All values below are estimates from a machine-learned model of what the named method would give, not calculations or measurements. Some random noise has been added.

Estimated pair binding energy (neutral charge states, negative if unbound) for Pd at a site normally held by W directly beside a vacancy on the S sublattice in bulk 2H-WS2 (ML-estimated HSE06): 1.71 eV.
For the In(101)/NaF(001) (rock salt structure) stack with S at a coverage of 0.92 ML between the layers (remark: this method failed a lab check: a work of adhesion's change between two substrates), ML-estimated r2SCAN+rVV10 gives the relaxed work of separation (cost per unit area of detaching the film, with the impurity on the more favourable face) as 0.3 J/m².
The ML-estimated HSE06 prediction for the binding energy (energy released when two neutral defects form a neutral pair) of one Sc atom in place of a host Al atom immediately neighbouring an interstitial Hf atom in AlN is about 0.47 eV.
The binding energy (energy released when two neutral defects form a neutral pair) that ML-estimated HSE06 assigns to the first-neighbour pair formed by interstitial Mn and Si on the Sb sublattice in GaSb (F-43m) is 1.44 eV.
